Estimates for ideal, clean interfaces

{"formula": "R-3m copper aluminum oxide (01-12) covered by Fm-3m copper(110)", "xc": "estimated r2SCAN+rVV10", "remark": "this method failed a lab check: work of separation", "work of separation [J/m²]": 1.28}
{"formula": "R-3m sodium lutetium sulfide (0001) covered by P4/mmm iron palladium (101)", "xc": "estimated r2SCAN+rVV10", "remark": "this method failed a lab check: work of separation", "work of separation [J/m²]": 0.62}
{"formula": "Cmcm BaPd(111) on Cmcm ZrSi2(010)", "xc": "estimated r2SCAN+rVV10", "work of separation [J/m²]": 2.47}
{"formula": "P4/nmm tin monoxide (001) covered by I4/mmm NbGa3(101)", "xc": "estimated r2SCAN+rVV10", "remark": "this method failed a lab check: work of separation", "work of separation [J/m²]": 0.97}
{"formula": "niobium(110) on top of ZrO2-terminated cubic perovskite-type barium zirconate (001)", "xc": "estimated r2SCAN+rVV10", "remark": "this method failed a lab check: a work of adhesion's change between two substrates", "work of separation [J/m²]": 1.75}
{"formula": "Fd-3m LuRh2(100) on R-3m Sr3P2O8(01-15)", "xc": "estimated r2SCAN+rVV10", "remark": "this method failed a lab check: work of separation", "work of separation [J/m²]": 1.44}
{"formula": "P63/mmc chromium aluminum carbide (0001) covered by P-6m2 tantalum nitride (10-10)", "xc": "estimated r2SCAN+rVV10", "work of separation [J/m²]": 3.79}
{"formula": "P-3m1 silicon ditelluride (10-10) covered by I4/mmm La2BiO2(101)", "xc": "estimated r2SCAN+rVV10", "work of separation [J/m²]": 1.48}
{"formula": "Pa-3 ruthenium ditelluride (100) covered by Pm-3m PaIr3(100)", "xc": "estimated r2SCAN+rVV10", "remark": "this method failed a lab check: work of separation", "work of separation [J/m²]": 2.45}
{"formula": "Pnma IrSi(011) on I41/amd Sn(110)", "xc": "estimated r2SCAN+rVV10", "work of separation [J/m²]": 1.83}
{"formula": "Pmc21 ScAlN2(010) [wurtzite (10-10)] covered by P42/mnm tantalum dioxide (101)", "xc": "estimated r2SCAN+rVV10", "remark": "this method failed a lab check: work of separation", "work of separation [J/m²]": 2.51}
{"formula": "Cmcm NiB(010) on P-62m Pt2Ge(10-11)", "xc": "estimated r2SCAN+rVV10", "work of separation [J/m²]": 3.19}